{"compound": "Y2GaCo3AgSn4", "space_group": "R3, #146", "method": "ML-r²SCAN", "visible light transmittance of a 10 nm film [%]": 26}
{"compound": "Dy5V2Si10Ag5Au3", "space_group": "I-4m2, #119", "method": "ML-r²SCAN", "visible light transmittance of a 10 nm film [%]": 23}
{"compound": "Te2Mo2WN", "space_group": "P63/mmc, #194", "method": "ML-r²SCAN", "visible light transmittance of a 10 nm film [%]": 22}
{"compound": "YTiNb2", "space_group": "P63/mmc, #194", "method": "ML-r²SCAN", "visible light transmittance of a 10 nm film [%]": 21}